{"compound": "silicon zirconium boron oxynitride glass (Si0.46Zr0.44B0.1O1.187N0.509)", "method": "ML-DFT (r2SCAN)", "remark": "a learned potential made the glass", "static dielectric constant": 12.8}
{"compound": "B1 La2 O6 Y1", "space_group": "P2_1/c", "method": "ML-DFT (r2SCAN)", "conduction-band effective mass [m_e]": 3.6}
{"compound": "Fm-3m CaF2(111) on R-3 ZnSnF6(11-20)", "method": "ML-r²SCAN+rVV10 with HSE06 band edges", "valence band offset ΔE_v (positive if lower in the substrate) [eV]": 0.84}
{"compound": "Cs1 P1 Sr1", "space_group": "Pnma", "method": "ML-DFT (r2SCAN)", "conduction-band effective mass [m_e]": 0.36}
{"compound": "Ag3 Au1 S1 Se1", "space_group": "I2_13", "system": "Y substituting for Ag", "method": "ML-r²SCAN with HSE06 band edges", "remark": "further charges may be stable", "(+1/0) CTL above the VBM [eV]": 0.96}
{"compound": "ordered Rb0.5K0.5ZnAs", "space_group": "P2_1/c", "method": "ML-r²SCAN+rVV10", "remark": "without LO-TO splitting", "ω_max(Γ) [cm^-1]": 244}
{"compound": "Cu1 Fe3 In2 Pd1 Rh3", "space_group": "P4/mmm", "method": "ML-DFT (r2SCAN)", "estimated band-gap energy [eV]": 0.00}
{"compound": "junction between β-Al0.25In0.25Ga1.5O3 and β-Al1.5In0.5O3 grown on β-Ga2O3(001)", "method": "an ML model of a dielectric-dependent hybrid+SOC", "remark": "this method failed a lab check", "valence band offset ΔE_v (positive if lower in the second layer) [eV]": 0.29}
{"compound": "Al3Nb on amorphous Al2O3", "method": "ML-DFT (r2SCAN)", "remark": "a learned potential made the glass; this method failed a lab check", "metal gate effective work function [eV]": 3.73}
{"compound": "Ba2 Cs2 Se6 U1", "space_group": "C2/m", "method": "ML-r²SCAN+rVV10", "formation energy per atom [eV per atom]": -1.72}
{"compound": "Ag5 Ga1 Li2", "space_group": "Pbam", "method": "ML-DFT (r2SCAN)", "compression modulus [GPa]": 76}
{"compound": "tetragonal TiAl3(001)/cubic SnTe(100)", "method": "ML-r²SCAN+rVV10 with HSE06 band edges", "remark": "this method failed a lab check", "electron Schottky barrier [eV]": 0.33}
{"compound": "film of YGe on F-terminated diamond(111)", "method": "ML-r²SCAN with HSE06 band edges", "remark": "this method failed a lab check", "electron Schottky barrier [eV]": 0.64}
{"compound": "Cu1 Dy3 Ge1 S7", "space_group": "Pmna", "method": "ML-DFT (r2SCAN)", "remark": "4f levels left out", "estimated band-gap energy [eV]": 1.90}
{"compound": "Er3 Mg2 Sn6 Tm3", "space_group": "C2/m", "system": "(310) surface plane", "method": "ML-DFT (r2SCAN)", "surface energy [J m⁻²]": 1.04}
{"compound": "In2 La6 Ni1 Ti1", "space_group": "I4mm", "method": "ML-DFT (r2SCAN)", "estimated band-gap energy [eV]": 0.00}
{"compound": "La1 Na2 Np2 Pu1 Se6", "space_group": "C2/m", "method": "ML-r²SCAN+rVV10", "hole mass [m_e]": 1.11}
{"compound": "film of TiFe on Si(111)", "method": "ML-DFT (r2SCAN)", "interfacial energy [J m⁻²]": 0.56}
{"compound": "Na12NbV3Se12S4", "space_group": "R3m", "method": "ML-DFT (r2SCAN)", "remark": "without LO-TO splitting", "ω_max(Γ) [cm^-1]": 452}
{"compound": "GaAs0.375Sb0.625/Al0.5Ga0.5As0.5625Sb0.4375 on In0.2Ga0.8As(110)", "method": "ML-HSE06+SOC", "remark": "this method failed a lab check", "valence band offset ΔE_v (positive if lower in the second layer) [eV]": 0.45}
{"compound": "Gd4 Na1 S5", "space_group": "I4/m", "method": "ML-DFT (r2SCAN)", "remark": "without LO-TO splitting", "ω_max(Γ) [cm^-1]": 287}
{"compound": "B1 La3 Mn1 S7", "space_group": "P6_3", "system": "(10-10) surface plane, from the bulk band edges", "method": "ML-DFT (r2SCAN)", "E_vac − E_VBM [eV]": 4.93}
{"compound": "CuPd(110) on baddeleyite-structured HfO2(001)", "method": "ML-r²SCAN+rVV10", "remark": "this method failed a lab check", "work of separation W_sep [J m⁻²]": 1.41}
{"compound": "P0.63Bi0.37O2.13 glass", "method": "ML-r²SCAN with HSE06's shift", "remark": "a learned potential made the glass; this method failed a lab check", "estimated Tauc bandgap E_g [eV]": 4.74}